ML estimates for known or invented materials (not calculations):

We ran an ML model of a dielectric-dependent hybrid with spin–orbit coupling on β-AlGaO3/β-Al1.5In0.25Ga0.25O3 on β-Ga2O3(001) (remark: this method failed a lab check) and found that its hole barrier from the first layer into the second is 0.2 eV.

We ran an ML model of a dielectric-dependent hybrid with spin–orbit coupling on the β-AlₓIn₁₋ₓGaO₃ (x = 0.75)/β-(AlₓIn₁₋ₓ)₂O₃ (x = 0.75) heterojunction, coherently strained to (2̄01)-oriented β-Ga₂O₃ (remark: this method failed a lab check) and found that its hole barrier from the first layer into the second is 0.1 eV.

When the KₓAg₁₋ₓNbO₃ (x = 0.5)/KₓNa₁₋ₓSbO₃ (x = 0.5) heterojunction, coherently strained to (001)-oriented SrTiO₃ is calculated with an ML model of a dielectric-dependent hybrid with spin–orbit coupling (remark: this method failed a lab check), the hole barrier from the first layer into the second is 1.1 eV.

When the β-Al₁.₂₅In₀.₅Ga₀.₂₅O₃/β-(AlₓIn₁₋ₓ)₂O₃ (x = 0.75) heterojunction, coherently strained to (010)-oriented β-Al₀.₂₅Ga₁.₇₅O₃ is calculated with an ML model of a dielectric-dependent hybrid with spin–orbit coupling (remark: this method failed a lab check), the hole barrier from the first layer into the second is 0.1 eV.

When β-AlIn0.25Ga0.75O3/β-In0.25Ga1.75O3 on β-Al1.5In0.5O3(−201) is calculated with an ML model of a dielectric-dependent hybrid with spin–orbit coupling (remark: this method failed a lab check), the hole barrier from the first layer into the second is -0.2 eV.

We ran an ML model of a dielectric-dependent hybrid with spin–orbit coupling on the SrHfO₃/LaScO₃ heterojunction, coherently strained to (001)-oriented SrSnO₃ (remark: this method failed a lab check) and found that its hole barrier from the first layer into the second is -0.5 eV.

We ran an ML model of a dielectric-dependent hybrid with spin–orbit coupling on Ba0.5Pb0.5Hf0.25Ti0.75O3/Ba0.5Pb0.5ZrO3 on SrSnO3(001) (remark: this method failed a lab check) and found that its hole barrier from the first layer into the second is 0.0 eV.

When the SrZrₓTi₁₋ₓO₃ (x = 0.5)/BaSnO₃ heterojunction, coherently strained to (001)-oriented SrTiO₃ is calculated with an ML model of a dielectric-dependent hybrid with spin–orbit coupling (remark: this method failed a lab check), the hole barrier from the first layer into the second is 0.5 eV.

When the BaSnO₃/Ba₀.₅Sr₀.₅Zr₀.₇₅Sn₀.₂₅O₃ heterojunction, coherently strained to (001)-oriented Ba₀.₅Ca₀.₅ZrO₃ is calculated with an ML model of a dielectric-dependent hybrid with spin–orbit coupling (remark: this method failed a lab check), the hole barrier from the first layer into the second is 0.0 eV.

We ran an ML model of a dielectric-dependent hybrid with spin–orbit coupling on the β-AlInₓGa₁₋ₓO₃ (x = 0.25)/β-Al₁.₂₅In₀.₂₅Ga₀.₅O₃ heterojunction, coherently strained to (2̄01)-oriented β-Al₀.₂₅Ga₁.₇₅O₃ (remark: this method failed a lab check) and found that its hole barrier from the first layer into the second is 0.1 eV.

When the β-Al₁.₂₅In₀.₂₅Ga₀.₅O₃/β-(AlₓIn₁₋ₓ)₂O₃ (x = 0.75) heterojunction, coherently strained to (010)-oriented β-Ga₂O₃ is calculated with an ML model of a dielectric-dependent hybrid with spin–orbit coupling (remark: this method failed a lab check), the hole barrier from the first layer into the second is 0.1 eV.

When Sr0.5Ca0.5SnO3/SrZr0.5Hf0.5O3 on La0.5Y0.5ScO3(001) is calculated with an ML model of a dielectric-dependent hybrid with spin–orbit coupling (remark: this method failed a lab check), the hole barrier from the first layer into the second is -0.2 eV.